Surrogate-model predictions

{"compound": "Pd₄S(100)/Ta(110) stack", "method": "ML-estimated r2SCAN+rVV10", "work of separation [J/m²]": 4.83}
{"compound": "P4/mbm Nb3Si2(110) on I41/amd Sn(101)", "method": "ML-estimated r2SCAN+rVV10", "work of separation [J/m²]": 2.81}
{"compound": "Pt₃Si(111̄)/tetragonal PbTiO₃(100) stack", "method": "ML-estimated r2SCAN+rVV10", "remark": "this method failed a lab check: work of separation", "work of separation [J/m²]": 1.45}
{"compound": "ZrC(100)/LaCuO₂(112̄0) stack", "method": "ML-estimated r2SCAN+rVV10", "remark": "this method failed a lab check: work of separation", "work of separation [J/m²]": 1.26}
{"compound": "Pd₇Se₂(001)/perovskite CaSnO₃(100) stack", "method": "ML-estimated r2SCAN+rVV10", "remark": "this method failed a lab check: work of separation", "work of separation [J/m²]": 1.25}
{"compound": "fcc Co(110)/Sc₅Si₃(101̄0) stack", "method": "ML-estimated r2SCAN+rVV10", "work of separation [J/m²]": 3.99}
{"compound": "Na(110) on MoO2(−101) (tugarinovite structure)", "method": "ML-estimated r2SCAN+rVV10", "remark": "this method has passed no lab check, and failed one on pairs that react", "work of separation [J/m²]": 1.38}
{"compound": "VB(010)/YH₂(111) stack", "method": "ML-estimated r2SCAN+rVV10", "work of separation [J/m²]": 2.67}
{"compound": "I-42d CuInSe2(101) on I-42m Cu2ZnGeSe4(101)", "method": "ML-estimated r2SCAN+rVV10", "work of separation [J/m²]": 1.4}
{"compound": "Fe(100)/Zr₅Al₃C(0001) stack", "method": "ML-estimated r2SCAN+rVV10", "work of separation [J/m²]": 3.83}
{"compound": "Th₃Sb₄(110)/RuSi(110) stack", "method": "ML-estimated r2SCAN+rVV10", "work of separation [J/m²]": 2.56}
{"compound": "ZrB₁₂(100)/YN(100) stack", "method": "ML-estimated r2SCAN+rVV10", "remark": "this method failed a lab check: work of separation", "work of separation [J/m²]": 1.99}
{"compound": "P63/mmc Mg(10-11) on Pbam Ca2SnO4(010)", "method": "ML-estimated r2SCAN+rVV10", "remark": "this method failed a lab check: work of separation", "work of separation [J/m²]": 3.07}
{"compound": "NbRh₃(110)/1T'-MoTe₂(001) stack", "method": "ML-estimated r2SCAN+rVV10", "work of separation [J/m²]": 1.84}
{"compound": "Tl(0001)/RuO₂(101) stack", "method": "ML-estimated r2SCAN+rVV10", "remark": "this method has passed no lab check, and failed one on pairs that react", "work of separation [J/m²]": 1.05}
{"compound": "TiTe₂(0001)/c-BN(111)B stack", "method": "ML-estimated r2SCAN+rVV10", "remark": "this method failed a lab check: work of separation", "work of separation [J/m²]": 0.67}